Values estimated by a neural network for known or invented materials (not calculations):

| formula | space group | case | method | remark | result |
|---|---|---|---|---|---|
| Ba2BN2H | Pnma, orthorhombic | (1 2 1)-oriented surface | ML-r²SCAN | - | valence band maximum below the vacuum level 3.5 eV |
| ZnSnP14 | Pnma, orthorhombic | silicon incorporated on the phosphorus sublattice | ML-r2SCAN with HSE06 band edges | further charges may be stable | (-/0) charge transition level above the VBM 0.6 eV |
| Sc6Sn2CO | Fm-3m, cubic | - | ML-r²SCAN | - | free-carrier plasma frequency 3.4 eV |
| amorphous Si57Al30Mg13 oxide | - | - | ML-r2SCAN with HSE06's shift | a learned potential made the glass; this method failed a lab check | estimated optical gap E_opt from Tauc extrapolation 6.3 eV |
| Fd-3m ScNi2(100) on R-3m Bi2Te2Se(0001) | - | - | ML-r2SCAN+rVV10 with HSE06 band edges | this method failed a lab check | n-type SBH -0.6 eV |
| KAgZn2As2Se6 | I222, orthorhombic | - | ML-r²SCAN | - | enthalpy of formation -0.5 eV per atom |
| non-crystalline Ga8Si3As45Te8Se36 | - | - | ML-r2SCAN+D3 | a learned potential made the glass | formation energy -0.1 eV per atom |
| SrHfxGe1−xO3 (x = 0.5)/KNbO3 heterojunction grown on SrTiO3(001) | - | - | an ML model of a dielectric-dependent hybrid+SOC | this method failed a lab check | valence-band offset (first layer minus the second layer) -0.4 eV |
| amorphous Ti88Ta12 oxynitride with 50% N | - | - | ML-r²SCAN | a learned potential made the glass | static dielectric constant ε_0 36 |
| In0.4375Ga0.5625As0.5Sb0.5/InAs1−xSbx (x = 0.25) heterojunction grown on InP(001) | - | - | ML-HSE06+SOC | this method failed a lab check | valence-band offset (first layer minus the second layer) 0.1 eV |
| Ac3WO6(BO3) | P6_3, hexagonal | at T = 300 K | ML-r²SCAN | - | phonon thermal conductivity of the isotopically pure crystal 1.8 W m-1 K-1 |
| MnPu6O13 | R-3 | - | ML-r2SCAN+U and HSE06 | - | static dielectric constant ε_0 19 |
| OsAl6 | Cmcm, orthorhombic | (1 1 0)-oriented surface | ML-r²SCAN | - | workfunction 4.3 eV |
| InCr2O4 | R-3m | neutral In vacancy, In-rich | ML-r2SCAN+rVV10 | - | energy of formation 1.1 eV |
| Be2Cr2GeO6 | C2/m, monoclinic | - | ML-r²SCAN | - | hole effective mass m_h* 4 m0 |
| ScAl3Fe2Ag6O12 | P-4, tetragonal | - | ML-HSE06 | - | high-frequency dielectric constant 4.4 |